compound, functional, remark, predicted band gap energy by the Tauc method [eV]
a-Si₀.₈₃Hf₀.₁₇OxNy (N/(N+O) = 0.5), ML-r²SCAN with HSE06's shift, a learned potential made the glass; this method failed a lab check, 4.17
a-Ga₂₁Sb₃₀Te₄₉, ML-r²SCAN with HSE06's shift, a learned potential made the glass; this method failed a lab check, 0.70
amorphous Al61Zr24Sr8La7 oxynitride with 46% N, ML-r²SCAN with HSE06's shift, a learned potential made the glass; this method failed a lab check, 3.73
amorphous Al72P15Pt13 oxide, ML-r²SCAN with HSE06's shift, a learned potential made the glass; this method failed a lab check, 4.79
a-Al₀.₅₈K₀.₂₄Si₀.₁₃Sr₀.₀₅O₁.₃, ML-r²SCAN with HSE06's shift, a learned potential made the glass; this method failed a lab check, 5.37
amorphous Si74Ta26 oxynitride with 30% N, ML-r²SCAN with HSE06's shift, a learned potential made the glass; this method failed a lab check, 3.87
amorphous Zr78Hf13Al9 oxide, ML-r²SCAN with HSE06's shift, a learned potential made the glass; this method failed a lab check, 5.14
amorphous C32P29Y24B15 oxide, ML-r²SCAN with HSE06's shift, a learned potential made the glass; this method failed a lab check, 6.52